AlTi2N0.3O0.7 (P6_3/mmc, no. 194) (room temperature) — ML-estimated transverse sound velocity v_T: 4.5 km/s